Neural-network predictions for real and hypothetical materials (not simulated directly)

| Crystal | Symmetry | System | Method | Remark | Result |
|---|---|---|---|---|---|
| orthorhombic AgCr2Cu3Mn2Zr2 | Amm2, orthorhombic | - | ML-DFT (r2SCAN) | - | intrinsic resistivity at 300 K 89 μΩ-cm |
| cubic LuMg(100) deposited on orthorhombic SrCO3(001) | - | - | ML-r2SCAN+rVV10 | this method failed a lab check | work of separation (WoS) 0.9 J/m^2 |
| Zn4P6ON12 | I-43m | S on N's site | ML-hybrid DFT (HSE06) | further charges may be stable | acceptor ionization energy (−/0) 4.1 eV |
| P4/mmm TiAl(110) on P63/mmc BN(0001) | - | - | ML-r2SCAN+rVV10 | this method failed a lab check | work of separation (WoS) 0.4 J/m^2 |
| orthorhombic Pt3Ta2 | Immm, orthorhombic | neutral missing Pt atom, Pt-rich | ML-DFT (r2SCAN) | - | defect formation energy 2.6 eV |
| monoclinic Ba2GaGd4MoO11 | Cm, monoclinic | - | ML-r2SCAN, quasi-harmonic to first order | - | mean linear thermal expansion coefficient at room temperature from r2SCAN 9 ppm/K |
| ZrZn/GaN(000-1) | - | - | ML-DFT (r2SCAN) | - | interfacial energy -0.2 J/m^2 |
| In0.5Ga0.5As0.3125P0.6875/GaAsSb (50% Sb), (001) orientation, at the in-plane lattice constant of GaSb | - | - | ML-HSE06 with spin–orbit coupling | this method failed a lab check | CBM of GaAs0.5Sb0.5 relative to In0.5Ga0.5As0.3125P0.6875 0.1 eV |
| triclinic BeS5SbSi | P-1, triclinic | - | ML-r2SCAN+rVV10 | - | heat of formation -0.6 eV atom⁻¹ |
| CsLiO | P4/nmm | carriers: holes | ML-HSE06 with spin-orbit coupling where it matters, averaged at 300 K | - | direction-averaged hole mass from HSE06 2.5 m₀ |
| Ho8Cr7TeO32 | I222 | (010) surface | ML-r2SCAN+U | 4f levels left out | E_vac − E_VBM 6.5 eV |
| single-layer TiS3/NiSi2(110) interface | - | - | ML-r2SCAN+rVV10 | - | unrelaxed separation energy per unit area 0.6 J/m^2 |
| C12H8F2OS | P-1 | (010) surface, from the bulk band edges | ML-DFT (r2SCAN) | - | E_vac − E_VBM 5.4 eV |
| Ca2LaRh2 | P21/m | - | ML-DFT (r2SCAN) | - | heat of formation -0.5 eV atom⁻¹ |
| trigonal Ca4La8N12Ni3Ru3 | P3m1, trigonal | - | ML-DFT (r2SCAN) | - | heat of formation -1.1 eV atom⁻¹ |
| amorphous Sn–Al–Se (31 at.% Sn, 24 at.% Al and 45 at.% Se) | - | - | ML-r2SCAN+rVV10 | a learned potential made the glass | ΔE_form -0.6 eV atom⁻¹ |